A fitted model's guesses

monolayer phosphorene on Zr(0001) by ML-r2SCAN+rVV10 with HSE06 band edges (remark: this method failed a lab check) -> Schottky barrier height for electrons 0.80 eV
ScV2Co2Ni11As2 [P4/mmm] by ML-r²SCAN -> bulk elastic modulus 184 GPa
Zr3PdO [Cmcm], neutral O-site vacancy (VO), oxygen-rich environment by ML-r²SCAN -> E_f 6.06 eV
amorphous In71Si18Ge11 oxide by ML-r2SCAN+rVV10 (remark: a learned potential made the glass) -> mass density 5.83 g/cc
MgZn4S5 [P3m1], S-site vacancy (VS) by ML-HSE (remark: further charges may be stable) -> acceptor ionization energy (0/-) 3.18 eV
NbV2W3(001) surface [C2/m] by ML-r²SCAN -> WF 3.76 eV
ThRh2Zn [P4/mmm] by ML-r²SCAN -> plasma frequency 4.36 eV
Sc2CrO6 [P2_12_12_1] by ML-r²SCAN -> ΔHf -2.89 eV/atom